{"compound": "amorphous Hf48Ta44Co8 oxide", "method": "ML-r2SCAN+rVV10", "remark": "a learned potential made the glass", "density ρ [g/cm³]": 8.48}
{"compound": "ZrSrTeO₆", "space_group": "P3̄1c", "method": "ML-r2SCAN", "bulk modulus B_0 [GPa]": 94}
{"compound": "body-centered cubic Nb(110) on top of B2 PrHg(110)", "method": "ML-r2SCAN+rVV10", "remark": "this method failed a lab check", "work of separation W_sep [J m⁻²]": 2.66}
{"compound": "crystalline HfNbN2 on amorphous ZrO2", "method": "ML-r2SCAN", "remark": "a learned potential made the glass", "unrelaxed W_ad [J m⁻²]": 1.81}